Machine-learning estimates, not calculations

We ran ML-predicted r²SCAN+rVV10 on pentatitanium trisilicide (0001) on TaNi₂(110) and found that its work of separation is 4.33 J/m².
When the interface between barium(110) and CuAl2-structured dimolybdenum boride (101) is calculated with ML-predicted r²SCAN+rVV10 (remark: this method has passed no lab check, and failed one on pairs that react), the work of separation is 2.06 J/m².